Approximate values from a learned model for possibly hypothetical materials:

When C$_{6}$K$_{6}$N$_{2}$O$_{3}$ [P$\bar{1}$] is calculated with ML-r2SCAN+rVV10, the modulus of elasticity in shear is 12 GPa.
When Cu$_{3}$ZnS$_{3}$Cl [R3m] is calculated with ML-r²SCAN, the modulus of elasticity in shear is 20 GPa.
When Na$_{4}$CoO$_{3}$ [Cc] is calculated with ML-r2SCAN+U, the modulus of elasticity in shear is 21 GPa.
We ran ML-r2SCAN+rVV10 on YBe$_{2}$C$_{13}$ [C2/m] and found that its modulus of elasticity in shear is 104 GPa.
When Ho$_{3}$AuC$_{3}$ [Pmma] is calculated with ML-r2SCAN+D4, the modulus of elasticity in shear is 56 GPa.
We ran ML-PBEsol on Ir$_{2}$Ga$_{2}$Si [P$\bar{3}$m1] and found that its modulus of elasticity in shear is 60 GPa.
We ran ML-r²SCAN on Sr3PdAl10O20 [C2/m] and found that its modulus of elasticity in shear is 71 GPa.
We ran ML-r2SCAN+rVV10 on CsBaMg$_{2}$ScSi$_{2}$O$_{9}$ [P$\bar{1}$] and found that its modulus of elasticity in shear is 36 GPa.
We ran ML-r2SCAN+U on La$_{4}$Sb$_{5}$Si$_{4}$O$_{22}$ [C2/m] and found that its modulus of elasticity in shear is 44 GPa.
When Ca3Si4Sb3C2 [P21] is calculated with ML-r2SCAN+rVV10, the modulus of elasticity in shear is 31 GPa.
When ThScPd$_{2}$InSn [P3m1] is calculated with ML-r²SCAN, the modulus of elasticity in shear is 40 GPa.
We ran ML-r²SCAN on W$_{15}$Ru$_{48}$Al [Fmm2] and found that its modulus of elasticity in shear is 170 GPa.
We ran ML-r²SCAN on Sc$_{3}$Ti$_{8}$Al$_{3}$In$_{4}$ [R$\bar{3}$m] and found that its modulus of elasticity in shear is 56 GPa.
We ran ML-r2SCAN+rVV10 on Rb$_{2}$KSbBr$_{6}$ [P2$_{1}$/c] and found that its modulus of elasticity in shear is 7 GPa.
When Li$_{2}$HoCd$_{5}$Si$_{3}$Ir [Pmmm] is calculated with ML-r²SCAN, the modulus of elasticity in shear is 44 GPa.
We ran ML-r²SCAN on Ta7Rh16Al9 [P4/mmm] and found that its modulus of elasticity in shear is 104 GPa.
We ran ML-r²SCAN on Zr$_{3}$RhNi$_{2}$Al$_{3}$ [R$\bar{3}$m] and found that its modulus of elasticity in shear is 67 GPa.
We ran ML-r²SCAN on Gd$_{3}$Lu$_{5}$O$_{12}$ [P1] and found that its modulus of elasticity in shear is 68 GPa.
We ran ML-r²SCAN on Sr$_{2}$AgTe$_{4}$Ga$_{3}$ [P$\bar{4}$m2] and found that its modulus of elasticity in shear is 15 GPa.
We ran ML-r²SCAN on MgPd$_{4}$Te [Amm2] and found that its modulus of elasticity in shear is 29 GPa.
When U$_{5}$Ta$_{3}$Ga$_{5}$Mo$_{2}$ [Amm2] is calculated with ML-r²SCAN, the modulus of elasticity in shear is 64 GPa.
We ran ML-r2SCAN+rVV10 on Na$_{3}$La$_{4}$Y$_{3}$Al$_{2}$Se$_{16}$ [P$\bar{3}$1c] and found that its modulus of elasticity in shear is 15 GPa.
When SnMo$_{6}$S$_{8}$ [I$\bar{4}$] is calculated with ML-r²SCAN, the modulus of elasticity in shear is 26 GPa.
When KCeCoF6 [I4mm] is calculated with ML-r2SCAN+U, the modulus of elasticity in shear is 23 GPa.